Estimates, from a fitted model

For each compound: ML-estimated band gap E_g [electron volts]; ML-estimated formation enthalpy [eV per atom]; ML-estimated total thermal conductivity [W/(m K)]; ML-estimated hardness [gigapascals]
KBiTa2S6, 0.86 -1.04 0.87 2.20
ZnGePbO4, 3.67 -1.70 1.71 4.41
Ag0.15Cu2.85S4V, 1.36 -0.63 3.66 3.10
MgCdSnS4, 2.49 -0.92 1.49 2.54
ZrSiTe4, 0.76 -0.63 1.18 2.26
ScH3Se3O6, 3.80 -1.31 2.13 2.92
tetragonal Al0.54CuGa0.46Te2 [I-42d], 1.59 -0.42 4.22 2.72
Nd3Si2IO8, 4.86 -3.39 1.95 6.5